Machine-learning estimates, not calculations

Fe on Hf's site next to interstitial F in monoclinic HfO2 in P21/c was studied in ML-HSE (remark: shallow levels aren't counted), where its (-2/-3) level relative to the valence band maximum equals 3.55 eV. Within ML-HSE, N on C's site next to Te on C's site in 4H-SiC in P63mc (remark: shallow levels aren't counted) is found to have a (+3/+1) level relative to the valence band maximum of 1.85 eV.